| Formula | Symmetry | Theory | Result |
|---|---|---|---|
| orthorhombic potassium magnesium indium fluoride (KMgInF6) | Imma | ML-DFT (r2SCAN) | m_h* 6.5 m0 |
| SbBiO3 | P-1 | ML-DFT (r2SCAN) | m_h* 1.49 m0 |
| tetragonal calcium aluminum telluride (CaAl2Te4) | I422 | ML-HSE06 with spin-orbit coupling where it matters, averaged at 300 K, over all directions | average hole effective mass (HSE06) 0.49 m0 |
| monoclinic barium lead manganese bromide (BaPb2MnBr8) | P2/m | ML-r2SCAN+U+rVV10 | m_h* 1.39 m0 |
| tetragonal BaRaAg2S2F2 | P4mm | ML-DFT (r2SCAN) | m_h* 1.21 m0 |
| trigonal thallium europium vanadium chloride (TlEuVCl6) | P-31c | ML-r2SCAN+U+rVV10 | m_h* 11.6 m0 |
| orthorhombic Hg2(SO3)2·H2O | Pbcn | ML-DFT (r2SCAN) | m_h* 2.40 m0 |
| monoclinic ZnNiGeO4 | C2/c | ML-r2SCAN+U | m_h* 2.84 m0 |
| monoclinic thallium cadmium titanium oxide (Tl2CdTiO4) | P21/m | ML-DFT (r2SCAN) | m_h* 1.08 m0 |
| orthorhombic CdP8N14 | Cmce | ML-r2SCAN, averaged at 300 K, over all directions | average hole effective mass 2.39 m0 |
| InZrTaO6 | P-31c | ML-DFT (r2SCAN) | m_h* 2.85 m0 |
| cubic ordered Na0.8Li0.2I | P213 | ML-r2SCAN+rVV10 | m_h* 2.85 m0 |